Rough figures, taken from calculations and perturbed at random

## La2O3, Sn(La) diffusing via V(La) carrying total charge -2, hexagonal
approximate r2SCAN results
migration energy (within the (0 0 1) plane): 0.96 eV

## silicon, Pt replacing a Si atom next to Se replacing a Si atom
approximate HSE06 results
binding energy (positive if they attract) (Pt_Si(-1) + Se_Si(+1) → Pt_Si–Se_Si(0)): 1.58 eV

## bixbyite In2O3, one Ge atom in place of a host In atom paired with C substituting for O at nearest-neighbour distance
approximate HSE06 results
remark: the host may rearrange around C_O–Ge_In(+7); C_O–Ge_In(+7) may not be converged; the host may rearrange around C_O–Ge_In(+5); C_O–Ge_In(+5) may not be converged
transition level above valence band (+7/+5): 0.63 eV

## 4H-SiC, V_Si-H_i pair
approximate HSE06 results
remark: v_Si–H_i(+1) can rearrange into a lower defect; v_Si–H_i can rearrange into a lower defect; at or just beyond a band edge in HSE06
(+1/0) level measured from the valence band maximum: 0.32 eV

## 2H-WS2 (space group P63/mmc), Cl at a site normally held by S immediately neighbouring an empty S lattice site
approximate HSE06 results
E_B (neutral): 0.88 eV

## o-HfO2 (space group Pca21), nearest-neighbour configuration of Ti occupying one Hf site and the Y-on-Hf substitution
approximate HSE06 results
CBM-referenced depth of ε(-2/-3): 0.98 eV

## wurtzite AlN (space group P63mc), Mg substituting for Al next to a vacant N site
approximate HSE06 results
binding energy (positive if they attract) (Mg_Al(-1) + v_N(+1) → Mg_Al–v_N(0)): 1.53 eV

## cubic diamond (C), S_C-Sn_C complex
approximate HSE06 results
energy lowering upon pairing, S_C(+1) + Sn_C(0) → S_C–Sn_C(+1): -0.46 eV

## LaAlO3 (space group R-3c), Sn migration by the interstitial mechanism, rhombohedral, charge 0
approximate HSE06 results
remark: r2SCAN's barrier changed by -0.60 eV from the smaller supercell to the larger, so it may not be converged in the cell's size
diffusion barrier (in all three dimensions): 1.75 eV

## HfZrO4 (space group Pc), Si on Hf's site next to a vacancy of Hf, an ordered alloy
approximate HSE06 results
remark: the host may rearrange around Si_Hf–v_Hf(0); v_Hf(0) can rearrange into a lower defect; the host may rearrange around v_Hf(0); v_Hf can rearrange into a lower defect
complex binding energy, Si_Hf(0) + v_Hf(0) → Si_Hf–v_Hf(0): 1.23 eV

## monoclinic ZrO2 (space group P21/c), N_O-H_i complex
approximate HSE06 results
remark: N_O–H_i(+6) may not be converged
binding energy (positive if they attract) (Fermi level at the host's own trapped hole's level): -0.38 eV

## beta-Ga2O3, 1NN complex of the S_O substitutional defect with Fe on the Ga sublattice
approximate HSE06 results
remark: Fe_Ga–S_O(+6) may not be converged; the host may rearrange around Fe_Ga–S_O(+6); S_O(+4) may not be converged; the host may rearrange around S_O(+4)
binding energy of the complex formed via Fe_Ga(+1) + S_O(+4) + h⁺ → Fe_Ga–S_O(+6): 0.44 eV